The (001) surface of NbWNi14 (space group Cm) was studied in ML-r2SCAN meta-GGA, where its *OOH adsorption energy ΔE from r2SCAN equals 2.74 eV.
the (311) NbRe3 surface (space group #225) was studied in ML-RPBE, where its RPBE-calculated nitrogen adsorption energy ΔE_N* equals -1.61 eV.
The (010) surface of BaPdHf7O16 (space group P1) was studied in ML-r2SCAN meta-GGA, where its energy of hydrogen adsorption with the regularized-restored SCAN (r²SCAN) functional equals -0.84 eV.
the (010) AlMn5 surface (space group #65) was studied in ML-RPBE, where its RPBE-calculated carbon adsorption energy ΔE_C* equals 0.63 eV.